Surrogate-model predictions

Task: estimate the surrogate r2SCAN+rVV10 result for the tetragonal barium calcium tungstate (101)/cubic barium magnesium tungstate (111) interface.
Answer: work of separation W_sep 2.9 J m⁻²

Q: What does surrogate r2SCAN+rVV10 give for the α-Ti3AlC2(0001)/cubic yttrium dihydride (110) interface?
A: The work of separation W_sep is 1.86 J m⁻².

Q: What does surrogate r2SCAN+rVV10 give for the tetragonal CuAu(110)/hexagonal magnesium boron nitride (10-10) interface (remark: this method failed a lab check: work of separation)?
A: The work of separation W_sep is 1.47 J m⁻².

Task: estimate the surrogate r2SCAN+rVV10 result for the orthorhombic barium metasilicate (001)/orthorhombic potassium niobate (100) interface.
Answer: work of separation W_sep 0.64 J m⁻²

Q: What does surrogate r2SCAN+rVV10 give for the cubic zirconium nitride (100)/tetragonal TiGa3(101) interface?
A: The work of separation W_sep is 1.87 J m⁻².

Task: estimate the surrogate r2SCAN+rVV10 result for the hexagonal InGaO3(10-12)/orthorhombic Ag2GeS3(100) interface.
Answer: work of separation W_sep 0.46 J m⁻²

Q: What does surrogate r2SCAN+rVV10 give for the cubic ZrRh3(100)/cubic gallium phosphide (100) interface (remark: this method failed a lab check: work of separation)?
A: The work of separation W_sep is 4.12 J m⁻².

Task: estimate the surrogate r2SCAN+rVV10 result for the fcc rhodium(110)/trigonal bismuth phosphate (10-10) interface (remark: this method failed a lab check: work of separation).
Answer: work of separation W_sep 1.29 J m⁻²

Q: What does surrogate r2SCAN+rVV10 give for the kagome CoSn(10-10)/orthorhombic indium(I) iodide (111) interface (remark: this method failed a lab check: work of separation)?
A: The work of separation W_sep is 1.15 J m⁻².

Q: What does surrogate r2SCAN+rVV10 give for Pm-3m HfIr3(100) on I-4 Zr3Te(110)?
A: The work of separation W_sep is 6.1 J m⁻².

Q: What does surrogate r2SCAN+rVV10 give for the cubic Laves phase NdPt2(110)/cubic LaRh2(110) interface?
A: The work of separation W_sep is 3.85 J m⁻².

Task: estimate the surrogate r2SCAN+rVV10 result for the orthorhombic gadolinium aluminate (001)/cubic gallium antimonide (110) interface.
Answer: work of separation W_sep 0.65 J m⁻²